None of the values below was calculated or measured; each is a machine-learned estimate of what the named method would yield. Some random noise has been added.

For a system consisting of the barium–niobium complex (Ba<sub>Ge</sub>–Nb<sub>Ge</sub>) in Ge, the ML-HSE06 E<sub>bind</sub> (neutral pair from neutral constituents, positive if bound) is 2.9 eV.
According to ML-HSE06, the overall binding energy for a vacancy with one Sb and two Be on neighbouring lattice sites in diamond cubic Si (remark: all defects neutral) equals 4.84 eV.
The value we adopt for the ML-HSE06 binding energy (positive if they attract) (between neutral defects) of a Cu–Pt defect pair (CuGe–PtGe) in diamond-cubic Ge (Fd-3m, cubic) is about 0.0 eV.
The predicted binding energy (positive if they attract) (between neutral defects) for Li on Ge's site next to interstitial S in diamond-cubic Ge (Fd-3m), using ML-HSE06, is 1.8 eV.
We report the ML-HSE06 association energy (positive means attraction) for neutral defects for interstitial vanadium next to interstitial Zr in diamond-cubic Ge (Fd-3m) as about 1.31 eV.
